Approximate values: calculated results with some random noise added.

If approximate r²SCAN+rVV10 is used for ML phosphorene supported on HfN (100), the resulting unrelaxed work of adhesion is about 1.4 J/m^2.
Density functional theory with approximate r²SCAN+rVV10 puts the unrelaxed work of adhesion for ML WSSe (Se side down) supported on Sb (01-12) at about 0.13 J/m^2.
Based on approximate r2SCAN meta-GGA, the unrelaxed W_sep for a TcTi/a-HfO2 gate stack (remark: a learned potential made the glass) is estimated at 2.97 J/m^2.
Q: What is the approximate r2SCAN meta-GGA unrelaxed W_sep for Ba3Mo on amorphous ZrO2 (remark: a learned potential made the glass)? A: 2.62 J/m^2.
For the unrelaxed work of adhesion of ML h-BN supported on TaSe2, approximate r²SCAN+rVV10 yields 0.50 J/m^2.
For a crystalline Ir3Ta/a-HfO2 gate stack, with 7 O/nm² at the interface (remark: a learned potential made the glass), the unrelaxed W_sep expected from approximate r2SCAN meta-GGA is about 2.67 J/m^2.
Method: approximate r²SCAN+rVV10; property: unrelaxed work of adhesion; structure: ML ZrS3 supported on Y (0001) (remark: the sheet didn't stay whole); value: 6.06 J/m^2.
With the approximate r2SCAN meta-GGA functional, the unrelaxed W_sep for a crystalline W3Lu/a-HfO2 gate stack, with 7 O/nm² at the interface (remark: a learned potential made the glass) works out to about 3.53 J/m^2.
In approximate r2SCAN meta-GGA, the unrelaxed W_sep associated with a crystalline AlRu/a-HfO2 gate stack, with 4.5 O/nm² at the interface (remark: a learned potential made the glass) is about 2.5 J/m^2.
This section concerns ML SnSe2 supported on Ta2Se, whose unrelaxed work of adhesion in approximate r²SCAN+rVV10 is about 0.7 J/m^2.
In approximate r2SCAN meta-GGA, the unrelaxed W_sep associated with a crystalline MoTaC2/a-HfO2 gate stack, with 4.5 O/nm² at the interface (remark: a learned potential made the glass) is about 2.96 J/m^2.
For the unrelaxed work of adhesion for monolayer arsenene on WSi2(110), the approximate r²SCAN+rVV10 value is about 1.57 J/m^2.
